These calculated values have been blurred a little, so none is exact.

In the case of CrSi2(10-10) on top of BaZrO3(100), the valence offset (film less substrate) from approximate r2SCAN+rVV10 with HSE06 band edges is 3.3 eV.
The shift of the electron barrier for the B-doped a-Ti0.50(Si,Ge)0.50/Si0.5Ge0.5 contact (sample 13, dopant on Ge site 3 of the film, next to 5 Ti, 1 Ge and 1 Si), according to approximate HSE06 (VASP, unrelaxed, k points: 2), is 0.15 eV.
For the hole barrier of Al on ZnTe(110) (remark: this method failed a lab check: a barrier's change between two contacts on one III–V crystal; this method failed a lab check: a barrier's change between two nitrides or other such compounds on Si or Ge), approximate r2SCAN with HSE06 band edges yields 0.9 eV.
In the case of Pb_Ge or Pb_Si at the Si0.5Ge0.5/Si(001) interface (1.69×10¹⁴ per cm²) (remark: the alloy is an ordered stand-in), the segregation energy (from the interior of Si) from approximate HSE06 is -0.09 eV.
Density functional theory with approximate r2SCAN+rVV10 with HSE06 band edges puts the valence offset (film less substrate) for cubic GaN(110) on top of hexagonal BN(0001) at 0.3 eV.
The unrelaxed work of separation that approximate r²SCAN assigns to a film of crystalline Nb3HfC4 on amorphous ZrO2, interfacial oxygen 4.5 nm⁻² (remark: a learned potential made the glass) is 3.5 J/m².
System: niobium in platinum at 400 K; functional: approximate r²SCAN; segregation energy at the deepest site: about -0.35 eV.
System: the GaAs0.1875Sb0.8125/InAs interface on InAs(110); functional: approximate HSE06 with spin–orbit coupling; hole barrier from the first layer into the second: about 0.7 eV.
Using approximate HSE06, we find that the transition level below conduction band (0/-2) for the vacancy–beryllium complex (VGa–BeGa) in β-gallium oxide (remark: Be_Ga–v_Ga(0) can rearrange into a lower defect; Be_Ga–v_Ga can rearrange into a lower defect) is about 1.5 eV.
For reference, the approximate PBE0 transition level above valence band (+1/-1) for the copper–tin complex (Cu_{i}–Sn_{Hf}) in m-hafnium oxide is 4.3 eV.
Property: transition level above valence band (0/-1); system: O on F's site next to interstitial F in CaF2 (Fm-3m); approximate r²SCAN value: 2.5 eV.
Turning to Be_Ge or Be_Si at the Si0.5Ge0.5/Ge(001) heterointerface (1.55×10¹⁴ per cm²) (remark: the alloy is an ordered stand-in), the approximate HSE06 partition energy (inside Si0.5Ge0.5 less inside Ge) amounts to about 0.63 eV.
Result for TiS3(101) on top of AlGa3N4(010) [wurtzite (11-20)], approximate r2SCAN+rVV10 with HSE06 band edges level, valence offset (film less substrate): 0.76 eV.
